These calculated values have been blurred a little, so none is exact

| formula | case | theory | remark | binding energy (positive if they attract) (between neutral defects) [eV] |
|---|---|---|---|---|
| bixbyite In2O3 | Mo_In-F_i pair | approximate HSE06 | F_i can rearrange into a lower defect | 2.39 |